Estimated by a model fitted to DFT

NbGa$_{3}$(001) [I4/mmm] with a Ti$_{5}$Se$_{4}$(110) [I4/m] overlayer by ML-r2SCAN+rVV10 → W$_{sep}$ 1.47 J/m²
FeAs$_{2}$(101) [Pnnm] with a NbRuSb(100) [F$\bar{4}$3m] overlayer by ML-r2SCAN+rVV10 → W$_{sep}$ 2.71 J/m²
Si$_{2}$N$_{2}$O(010) [Cmc2$_{1}$] with a KNdTe$_{2}$(10$\bar{1}$4) [R$\bar{3}$m] overlayer by ML-r2SCAN+rVV10 → W$_{sep}$ 1.52 J/m²
Mo$_{5}$Si$_{3}$(110) [I4/mcm] with a Mo$_{3}$Te$_{4}$(10$\bar{1}$1) [R$\bar{3}$] overlayer by ML-r2SCAN+rVV10 → W$_{sep}$ 2.08 J/m²
Ta$_{4}$N$_{5}$(001) [I4/m] with a Mn$_{2}$Au(001) [I4/mmm] overlayer by ML-r2SCAN+rVV10 → W$_{sep}$ 2.92 J/m²
P213 RhSi(110) on Pa-3 MgSe2(110) by ML-r2SCAN+rVV10 (remark: this method failed a lab check: work of separation) → W$_{sep}$ 1.35 J/m²
I-42m Cu2ZnGeS4(110) grown on Fm-3m Li2Te(110) by ML-r2SCAN+rVV10 → W$_{sep}$ 0.5 J/m²
BN(110) [F$\bar{4}$3m] with a SrSb$_{2}$O$_{6}$(10$\bar{1}$2) [P$\bar{3}$1m] overlayer by ML-r2SCAN+rVV10 → W$_{sep}$ 1.37 J/m²
LiTa$_{3}$O$_{8}$(110) [C2/c] with a Cu$_{6}$Sn$_{5}$(100) [C2/c] overlayer by ML-r2SCAN+rVV10 (remark: this method failed a lab check: work of separation) → W$_{sep}$ 0.7 J/m²
Mg(0001) [P6$_{3}$/mmc] with a LaSn$_{3}$(110) [Pm$\bar{3}$m] overlayer by ML-r2SCAN+rVV10 → W$_{sep}$ 1.15 J/m²
Fm-3m LaMg3(110) on Pm-3m RuAl(110) by ML-r2SCAN+rVV10 → W$_{sep}$ 3.08 J/m²
TmTl(111) [Pm$\bar{3}$m] with a TmMg(100) [Pm$\bar{3}$m] overlayer by ML-r2SCAN+rVV10 → W$_{sep}$ 2.25 J/m²
InP(110) [F$\bar{4}$3m] with a LaYO$_{3}$(110) [Pnma] overlayer by ML-r2SCAN+rVV10 → W$_{sep}$ 0.9 J/m²
AuSn(10$\bar{1}$1) [P6$_{3}$/mmc] with a Ni$_{3}$C(10$\bar{1}$4) [R$\bar{3}$c] overlayer by ML-r2SCAN+rVV10 → W$_{sep}$ 3.25 J/m²
CuPd(110) coating on YAlO$_{3}$(001) (orthorhombic perovskite structure) by ML-r2SCAN+rVV10 (remark: this method failed a lab check: a work of adhesion's change between two substrates) → W$_{sep}$ 1.47 J/m²
Pnma ZrPtGe(101) on P63mc AlN(10-10) by ML-r2SCAN+rVV10 (remark: this method failed a lab check: work of separation) → W$_{sep}$ 2.32 J/m²
VB(001) [Cmcm] with a Ti$_{2}$GaC(0001) [P6$_{3}$/mmc] overlayer by ML-r2SCAN+rVV10 → W$_{sep}$ 4.93 J/m²